Calculated results with some random noise added

Crystal	Space group	Case	Method	Remark	Result
monoclinic HfO2	-	complex of an In atom occupying a Hf site and Nb substituting for Hf	approximate HSE06	the host may rearrange around In_Hf(+1)	binding energy for E_F pinned at the host's own trapped hole's level -0.17 eV
cubic Y2O3	Ia-3	nearest-neighbor pair of the oxygen vacancy and hafnium replacing an yttrium atom	approximate HSE06	-	energy of the -1/-2 transition above the valence band top 5.83 eV
low quartz (SiO2)	-	C-on-Si substitution paired with C at a site normally held by O at nearest-neighbour distance	approximate HSE06	-	energy of the +2/+1 transition above the valence band top 1.8 eV
BN	-	interstitial Ca with charge +2, zinc-blende	approximate r2SCAN	In r2SCAN a form with the displaced host atom further from the guest, or the host further rearranged, lies up to 0.3 eV below the lowest compact form	hopping barrier for long-range diffusion (in all three dimensions) 2.66 eV
β-Ga2O3	-	complex of C replacing an O atom and substitutional Ca on the Ga sublattice	approximate HSE06	the host may rearrange around C_O–Ca_Ga(+1); the host may rearrange around C_O(+2)	binding energy (positive if they attract) (C_O(+2) + Ca_Ga(-1) → C_O–Ca_Ga(+1)) 0.31 eV
w-AlN	-	single Ca atom replacing Al as a nearest neighbour of Be occupying one Al site	approximate HSE06	-	energy released by the reaction Be_Al(-1) + Ca_Al(-1) → Be_Al–Ca_Al(-2) -0.88 eV
Hf0.5Zr0.5O2 in hafnia's polar orthorhombic form, with Hf and Zr in alternate (001) planes	-	first-neighbour pair formed by the C-on-O substitution and C on the O sublattice	approximate HSE06	a level of C_O–C_O may be missing	+2/0 thermodynamic level below the CBM 2.28 eV
4H-SiC	-	vacancy on the C sublattice next to one Mg atom in place of a host Si atom	approximate HSE06	at or just beyond a band edge in HSE06	+2/+1 level below the conduction band minimum 3.57 eV
alpha-Al2O3	R-3c	F_O-N_O pair	approximate HSE06	-	energy of the +1/0 transition above the valence band top 2.52 eV
quartz-type GeO2	-	vacant oxygen site beside an oxygen vacancy	approximate HSE06	v_O–v_O(+4) may not be converged	equilibrium binding energy at the host's own trapped hole's level -0.29 eV
monoclinic ZrO2	-	Ta_i, q = +5	approximate r2SCAN	The lowest form's or the saddle's largest moves, in the smaller cell and then in HSE06, add up to over 0.8 Å, so HSE06's value is less sure	diffusion barrier (along [1 0 1]) 1.69 eV
wurtzite GaN	-	Al on the Ga sublattice adjacent to Si occupying one Ga site	approximate HSE06	-	binding energy (positive if they attract) (Al_Ga(0) + Si_Ga(+1) → Al_Ga–Si_Ga(+1)) 0.32 eV